These calculated values have been blurred a little, so none is exact.

Within approximate HSE06, the metastable (0/−1) CTL above the VBM for a Ta atom occupying a Hf lattice site next to a Sn atom occupying a Hf lattice site in monoclinic HfO₂ (P2₁/c, #14) comes to 3.8 eV.
Within approximate PBE0, the complex binding energy (N(O) (q = +2) + v(Al) (q = +1) ⇌ (N(O)-v(Al)) (q = +3), positive means attraction) for N on O's site next to a vacancy of Al in theta-Al2O3 (C2/m) (remark: N_O–v_Al can rearrange into a lower defect; the host may rearrange around v_Al(+1)) comes to about 6.24 eV.
In this work, the VBO (film − the substrate) for c-BN(110) grown on AgInTe₂(110) at the approximate r2SCAN+rVV10 with HSE06 band edges level is about -2.15 eV.
Property: binding energy of the solute-vacancy pair (positive when bound); system: the Nb–vacancy pair moving on the Au sublattice in fcc Au; approximate r²SCAN value: about 0.1 eV.
Applied to KCl(100) grown on CaCd₂As₂(0001), approximate r2SCAN+rVV10 with HSE06 band edges gives the CBO (film − the substrate) as about 1.82 eV.
Method: approximate HSE06; property: complex binding energy (Al(Hf) (q = -1) + Ti(Hf) (q = -1) ⇌ (Al(Hf)-Ti(Hf)) (q = -2), positive means attraction); structure: a Ti atom occupying a Hf lattice site next to an Al atom occupying a Hf lattice site in HfO₂ (Pca2₁, #29); value: 0.18 eV.
With the approximate r²SCAN functional, the complex binding energy (Mg(Al) (q = -1) + v(O) (q = +1) ⇌ (Mg(Al)-v(O)) (q = 0), positive means attraction) for a missing O atom next to a Mg atom occupying an Al lattice site in rhombohedral LaAlO₃ works out to 0.67 eV.
The approximate r²SCAN complex binding energy (C(O) (q = 0) + Hf(Al) (q = +1) ⇌ (C(O)-Hf(Al)) (q = +1), positive means attraction) for a Hf atom occupying an Al lattice site next to a C atom occupying an O lattice site in α-Al₂O₃ (R3̄c, #167) is 0.17 eV.
[approximate r²SCAN] The [1 0 1] migration barrier for Taᵢ migration in monoclinic HfO₂ (q=+5) is 2.41 eV.
Checked the approximate HSE06 E(solute at interface) − E(solute in bulk In₀.₅Al₀.₅P) for Fe substituting for Al, Ga or In at the In₀.₅Al₀.₅P/In₀.₅Ga₀.₅P(001) interface (1.55×10¹⁴/cm²) and got about -0.02 eV.
What does approximate r2SCAN+rVV10 with HSE06 band edges give for the CBO (top layer − the bottom layer) of a vertical SnS/CdPSe₃ heterostructure of monolayers? 1.25 eV.
Our approximate HSE06 estimate of the complex binding energy (EF at midgap, positive means attraction) for a Si atom occupying an As lattice site next to a Se atom occupying an As lattice site in zinc-blende GaAs is 0.2 eV.
Approximate r2SCAN+rVV10 with HSE06 band edges VBO (bottom layer − the top layer) for LaOCl on Mo0.25W0.75Te2 (remark: this method failed a lab check: barrier for holes): about 3.44 eV.
For the E(solute at interface) − E(solute in bulk In₀.₂₅Ga₀.₇₅N) for oxygen occupying the nitrogen site at the boundary between the In₀.₂₅Ga₀.₇₅N layer and the underlying GaN(0001) (2.85×10¹⁴/cm²), the approximate HSE06 value is about 0.01 eV.
